Neural-network predictions for real and hypothetical materials (not calculations):

[ML-r2SCAN meta-GGA] La16Sc3Co3RuRh (P4mm, No. 99): mean sound speed = 1.7 km/s
[ML-r2SCAN+U] MnTiZr4O12 (Imm2, No. 44): density = 5.5 g/cm³
[ML-r2SCAN meta-GGA] CuCoGeS4 (Imma): magnetisation = 0.01 T
[ML-HSE06 hybrid DFT] Li2U4W4O25 (C2/c, No. 15): birefringence = 0.12